Output of a DFT surrogate for known or invented materials (not simulated directly).

formula & space group & theory & bulk resistivity at room temperature [micro-ohm cm] \\
\hline
Ti$_{2}$VB$_{6}$ & P6/mmm, No. 191 & ML-PBEsol + SOC & 8.6 \\
SrZn$_{2}$ & P-3m1, No. 164 & ML-r2SCAN meta-GGA & 30.5 \\
Ti3Si & Cmcm & ML-r2SCAN meta-GGA & 92 \\
AcZr$_{15}$Ge$_{11}$B$_{3}$ & P6$_{3}$/mcm, No. 193 & ML-PBEsol + SOC & 85 \\
CoIr$_{2}$Al$_{3}$ & P4/mmm, No. 123 & ML-r2SCAN meta-GGA & 6.5 \\
PbZr$_{4}$N$_{3}$ & P6$_{3}$/mmc, No. 194 & ML-DFT (PBEsol) & 35.4 \\
Hf$_{5}$Ni$_{2}$Zn$_{3}$ & Cmcm, No. 63 & ML-DFT (PBEsol) & 104 \\
V6Co2Ni10Pd18Au3 & P1 & ML-r2SCAN meta-GGA & 41.6 \\
Sr4Zr3Ge3Pt2 & P1 & ML-PBEsol + SOC & 140 \\
Y$_{3}$Al$_{13}$Co$_{15}$ & P-4m2, No. 115 & ML-r2SCAN meta-GGA & 27.3 \\
HfTi$_{2}$Se$_{4}$ & P3, No. 143 & ML-DFT (PBEsol) & 118 \\
LaPdSb$_{3}$ & I4mm, No. 107 & ML-r2SCAN meta-GGA & 38.1 \\
YSc$_{4}$ & I4/m, No. 87 & ML-r2SCAN meta-GGA & 78 \\
Zn$_{11}$Co$_{2}$Rh$_{2}$ & I4/mcm, No. 140 & ML-DFT (PBEsol) & 35.4 \\
Hf$_{7}$Co$_{2}$Sn$_{2}$ & Imm2, No. 44 & ML-r2SCAN meta-GGA & 94 \\
orthorhombic Ni₅ErSi₃ & No. 62 & ML-DFT (PBEsol) & 45.2 \\
MnW$_{3}$ & P4/mmm, No. 123 & ML-PBEsol + SOC & 16.8 \\
CoRuIr2 & P4/mmm & ML-DFT (PBEsol) & 11.2 \\
BaRe$_{2}$Mo$_{2}$N$_{4}$ & P1, No. 1 & ML-DFT (PBEsol) & 84 \\
Y$_{4}$Co$_{3}$Ga & Pmm2, No. 25 & ML-r2SCAN meta-GGA & 114 \\
ordered ScSb$_{0.5}$P$_{0.5}$ & P6$_{3}$/mmc, No. 194 & ML-PBEsol + SOC & 24.4 \\
LiIr$_{3}$Ni$_{4}$Si$_{14}$ & Imm2, No. 44 & ML-DFT (PBEsol) & 22.5 \\
V$_{8}$Mn$_{2}$Fe & Cmmm, No. 65 & ML-r2SCAN meta-GGA & 14.9 \\
Ti$_{7}$Al$_{22}$Co$_{5}$ & Pm-3m, No. 221 & ML-r2SCAN meta-GGA & 66 \\
HgCdTeS & R3m & ML-PBEsol + SOC & 57 \\
HoPtGe & Pnma, No. 62 & ML-DFT (PBEsol) & 33.4 \\
LaPdIn4 & Cmcm & ML-r2SCAN meta-GGA & 25.9 \\
AgNiGe$_{2}$ & P4/nmm, No. 129 & ML-DFT (PBEsol) & 16.5 \\
Ti$_{4}$PtB$_{7}$ & I2$_{1}$2$_{1}$2$_{1}$, No. 24 & ML-r2SCAN meta-GGA & 24.1 \\
Ac$_{2}$Hf$_{3}$Au$_{12}$ & Imm2, No. 44 & ML-r2SCAN meta-GGA & 45.7 \\
half-Heusler MgCuSn & - & ML-r2SCAN meta-GGA & 5.5 \\
LaCoSi & I4$_{1}$md, No. 109 & ML-PBEsol + SOC & 148 \\